Estimates, from a fitted model

Columns: ML-estimated bandgap [eV]; ML-estimated atomic volume Ω [Å³]; ML-estimated thermal conductivity λ [W m⁻¹ K⁻¹]; ML-estimated Debye temperature θ_D [K]; ML-estimated rigidity modulus [GPa]
Rb4PbI6 (R-3c, rhombohedral) = 3.23, 46, 0.365, 104, 5.6
Sc5AgS8 = 1.89, 21, 2.73, 334, 30.5
Ba6Zn3GeSe11 = 2.14, 29, 0.72, 206, 21.3
Li3AlB1.8La0.2O6 = 6.68, 9.7, 3.44, 628, 46.9
Cs2Pd0.95Pt0.05I6 = 1.08, 41, 0.56, 101, 5.4
K2ZnO2 = 3.73, 17.8, 2.47, 309, 18.9
K2PdBr6 = 1.60, 30, 0.78, 142, 6.7
FeAl3O6 = 2.94, 9.3, 9.5, 819, 116
Na2Al2SnS6 = 2.87, 24, 1.33, 242, 11.8
H0.8F1.2 = 9.28, 10.4, 2.83, 226, 4.78
Mo0.99La0.01S2 = 1.82, 17.8, 68, 308, 38.8
Li0.3Ag0.7AlSe2 = 2.76, 24, 0.67, 225, 18.0
Na4.49Al0.51TeO6 = 3.87, 11.8, 2.20, 483, 43.1
Ba3Eu3InLi3P6 = 0.79, 25, 1.80, 266, 30.5
KBr0.3Cl0.7 (Fm-3m, cubic) = 7.67, 32, 3.49, 209, 8.9
BaCu2Sn0.34Ge0.66Se4 = 1.71, 25, 0.68, 228, 22.0
Lu5O12Y3 = 5.57, 14.3, 7.2, 415, 73
SmPSeIBr3 = 2.35, 33, 0.65, 134, 8.9
InI0.92Cl0.08O = 2.55, 25, 2.23, 178, 16.1
RbZn2BBr2S3 = 4.74, 27, 1.10, 180, 10.1
CsSnCl0.15Br2.85 = 1.85, 38, 0.458, 138, 8.5
Al0.64In0.13Ga0.23N0.75As0.25 = 2.28, 13.7, 7.6, 556, 78
Sm2BFeO6 = 2.39, 11.2, 3.79, 473, 72
SrLiGaO3 = 5.09, 13.2, 3.57, 440, 45.5
Rb3NdF6 = 9.13, 21, 1.21, 221, 13.5
La(BiS2)3 = 0.95, 25, 0.64, 218, 24.3
BaDy0.2Tm1.8S4 = 2.78, 25, 1.43, 273, 35.2
CuSnO3 = 2.73, 11.8, 7.2, 393, 51
K1.56Mg1.5Ti6.5Se16 (I4/m, tetragonal) = 0.36, 24, 0.74, 218, 19.7
LaS3Sm = 2.16, 24, 1.37, 284, 35.0
ZnCu3(SeCl2)2 = 2.32, 22, 1.11, 204, 14.0
NaGaH6O2F6 = 8.11, 9.5, 1.74, 373, 15.7